Rough figures, taken from calculations and perturbed at random.

The approximate DFT-HSE06 prediction for the metastable E(0/−1) - E$_{VBM}$ of Li on Zn's site next to S on O's site in wurtzite ZnO (P63mc) is about 0.72 eV.
The approximate DFT-HSE06 functional places the metastable E(0/−1) - E$_{VBM}$ for the $\mathrm{Si_{La}}$-$\mathrm{Zr_{La}}$ associate in hexagonal La$_2$O$_3$ (P$\bar{3}$m1, #164) (remark: the host may rearrange around Si_La–Zr_La(0)) at 4.35 eV.
The value we adopt for the approximate DFT-r2SCAN metastable E(−2/−3) - E$_{VBM}$ of the $\mathrm{Ga_{Mg}}$-$\mathrm{Va_{Mg}}$ associate in MgO is about 5.95 eV.
The metastable E(−2/−3) - E$_{VBM}$ that approximate DFT-HSE06 assigns to F on O's site next to P on Si's site in HfSiO4 (I41/amd) is about 6.68 eV.
For the $\mathrm{C_{O}}$-$\mathrm{Sc_{Hf}}$ associate in monoclinic ordered Hf$_{0.5}$Zr$_{0.5}$O$_2$ (Pc, #7, an ordered alloy), the metastable E(−1/−2) - E$_{VBM}$ at the approximate DFT-r2SCAN level of theory is about 3.10 eV.
Approximate DFT-HSE06 puts the metastable E(0/−1) - E$_{VBM}$ for the $\mathrm{Ge_{Al}}$-$\mathrm{N_{i}}$ associate in AlN at about 4.70 eV.
We consider the $\mathrm{Y_{Al}}$-$\mathrm{N_{i}}$ associate in AlN, for which the approximate DFT-r2SCAN metastable E(−2/−3) - E$_{VBM}$ is about 3.50 eV.
At the approximate DFT-r2SCAN level, the metastable E(−2/−3) - E$_{VBM}$ for the $\mathrm{Ga_{Si}}$-$\mathrm{O_{i}}$ associate in 4H-SiC (P6$_3$mc, #186) is 1.58 eV.
According to approximate DFT-r2SCAN, the metastable E(+5/+4) - E$_{VBM}$ for the $\mathrm{C_{O}}$-$\mathrm{Si_{Al}}$ associate in alpha-Al$_2$O$_3$ (remark: C_O–Si_Al(+5) has rearranged away from the named sites; C_O–Si_Al(+5) may not be converged; the host may rearrange around C_O–Si_Al(+5)) equals about 0.22 eV.
In the case of Zr on Y's site next to interstitial O in cubic Y2O3 (Ia-3), the metastable E(0/−1) - E$_{VBM}$ from approximate DFT-r2SCAN is 1.0 eV.
Approximate DFT-r2SCAN predicts the metastable E(+1/0) - E$_{VBM}$ for $\mathrm{H_{i}}$ in GaP to be about 1.52 eV.
The predicted metastable E(0/−1) - E$_{VBM}$ for the $\mathrm{Va_{Y}}$-$\mathrm{H_{i}}$ associate in cubic Y$_2$O$_3$ (Ia$\bar{3}$, #206), using approximate DFT-r2SCAN, is about 0.83 eV.
The approximate PBE0 data give the metastable E(0/−1) - E$_{VBM}$ for the $\mathrm{F_{O}}$-$\mathrm{Mg_{Sc}}$ associate in bixbyite Sc$_2$O$_3$ as 5.86 eV.
For the $\mathrm{B_{Si}}$-$\mathrm{Va_{N}}$ associate in orthorhombic Si$_2$N$_2$O (Cmc2$_1$, #36) (remark: B_Si–v_N can rearrange into a lower defect), the metastable E(0/−1) - E$_{VBM}$ expected from approximate DFT-r2SCAN is 4.12 eV.
For Ge on Ga's site next to interstitial F in wurtzite GaN (P63mc), the metastable E(+1/0) - E$_{VBM}$ expected from approximate DFT-r2SCAN is about -0.33 eV.
